Note: every value here is a machine-learned estimate of the named method's result; none was calculated or measured. Some random noise has been added.

The surrogate r2SCAN meta-GGA relaxed separation work (lower of the values for leaving the impurity on the film or on the substrate) for the Au (001)/lithium niobate-type LiTaO3 (10-10) stack with fluorine at 8.5 atoms per nm² between the layers (remark: not checked against measurements) is 1.2 J/m².
Surrogate r2SCAN meta-GGA predicts the relaxed work of separation (cost per unit area of detaching the film, with the impurity on the more favourable face) for Pt (001) on paratellurite-type TeO2 (101) with 5.4 carbon atoms per square nanometre trapped beneath the film (remark: not checked against measurements) to be 0.79 J/m².
Surrogate r2SCAN meta-GGA relaxed work of separation (cost per unit area of detaching the film, with the impurity on the more favourable face) for Au (111) on C40-type NbSi2 (11-21) with 2/3 ML of hydrogen trapped beneath the film (remark: not checked against measurements): 1.2 J/m².
The entry for the TiN (001)/TiSi2 (001) (C49 type) stack with 7.4 atoms/nm² of boron between the layers (remark: this method has passed no lab check, and failed one on pairs that react) records the surrogate r2SCAN+rVV10 relaxed separation energy per unit area as 2.1 J/m².
Q: What is the surrogate r2SCAN meta-GGA work of separation for an overlayer of TiAl (101) on HfO2 (111) (baddeleyite type) with 1/2 ML of chlorine at the buried interface (remark: not checked against measurements)? A: about 0.2 J/m².
Method: surrogate r2SCAN+rVV10; property: film-substrate work of separation (including relaxation, with the impurity remaining on the surface where it is more stable); structure: the Cr (110)/CrB-type YSi (111) interface after the addition of nitrogen at 0.31 monolayer coverage (remark: this method has passed no lab check, and failed one on pairs that react); value: about 2.62 J/m².
